Learned estimates of DFT results (not simulated directly)

Calculations on the Ti-Zn compound TiZn$_7$ (space group #166) with ML-DFT-r2SCAN yield an energy of formation of -0.09 eV/atom.
With ML-DFT-r2SCAN, we obtain for K$_3$TlP$_2$ (potassium thallium phosphide) (space group #72) an energy of formation of -0.37 eV/atom.
With ML-DFT-r2SCAN, we obtain for the La-Cu-Zn compound LaCu$_5$Zn$_7$ (space group #44) an energy of formation of -0.18 eV/atom.
Calculations on BaLa$_2$Se$_4$ (barium lanthanum selenide) (space group #122) with ML-r2SCAN+rVV10 yield an energy of formation of -2.38 eV/atom.